ML-r²SCAN+rVV10 gives tetragonal LiBeIn2GeSb3Te2 (space group I-4m2) (temperature: 300) a r2SCAN-BTE orientationally averaged lattice thermal conductivity at 300 K in the isotopically pure limit of 8.4 W/m-K.
ML-r²SCAN+rVV10 predicts that TlAg2IrCl6 (space group R-3) (temperature: 300) has a r2SCAN-BTE orientationally averaged lattice thermal conductivity at 300 K in the isotopically pure limit of 0.38 W/m-K.
ML-DFT-r2SCAN predicts that Nb6Al2GePb3O26 (space group P21/c) (temperature: 300) has a r2SCAN-BTE orientationally averaged lattice thermal conductivity at 300 K in the isotopically pure limit of 3.9 W/m-K.
ML-r²SCAN+rVV10 predicts that CsNbSe3 (space group P21/c) (temperature: 300) has a r2SCAN-BTE orientationally averaged lattice thermal conductivity at 300 K in the isotopically pure limit of 0.55 W/m-K.
ML-DFT-r2SCAN gives orthorhombic CaY2O4 (space group Cmcm) (for T = 300 K) a lattice thermal conductivity κ_l in the absence of isotopic disorder of 5.9 W/m-K.
ML-DFT-r2SCAN predicts that orthorhombic Rb2NiS2 (space group Immm) has a r2SCAN-BTE orientationally averaged lattice thermal conductivity at 300 K in the isotopically pure limit of 3.5 W/m-K.
ML-DFT-r2SCAN predicts that K3PrSi2O7 (space group P63/mmc) (at 300 K) has a lattice thermal conductivity κ_l in the absence of isotopic disorder of 1.08 W/m-K.
ML-r²SCAN+rVV10 gives hexagonal W2Si3P3S4 (space group P-6) (temperature: 300) a r2SCAN-BTE orientationally averaged lattice thermal conductivity at 300 K in the isotopically pure limit of 93 W/m-K.